Estimates, from a fitted model

compound | ML-estimated band gap [eV]
GaN0.97Sb0.03 2.61
Zr0.04ZnC0.96N2 4.05
Al2InTe3 1.54
Ag2SrGeSe4 1.38
HoVS4 1.51
ZnBi2O4 (I-4) 2.55
Zn0.91Cd0.09O 2.97
Sb0.5Bi0.5SeI 1.42